# Output of a DFT surrogate for possibly hypothetical materials

crystal  space group  system  theory  remark  (0/-) level relative to the valence band maximum [eV]
KPbB5O9  P21/c  K on Pb's site  ML-HSE06  further charges may be stable  1.02